A fitted model's guesses for known or invented materials (not calculations)

an ML model of a dielectric-dependent hybrid with spin–orbit coupling predicts that the Pb0.5Sr0.5SnO3–NaSb0.5Ta0.5O3 heterointerface on a (001) AgNbO3 substrate (remark: this method failed a lab check) has a conduction band discontinuity ΔEc (positive if higher in NaTa0.5Sb0.5O3) of 0.5 eV.

an ML model of a dielectric-dependent hybrid with spin–orbit coupling predicts that the PbTi0.5Sn0.5O3–Y0.5Bi0.5Al0.25Lu0.75O3 heterointerface on a (001) NaNbO3 substrate (remark: this method failed a lab check) has a conduction band discontinuity ΔEc (positive if higher in Y0.5Bi0.5Al0.25Lu0.75O3) of 1.3 eV.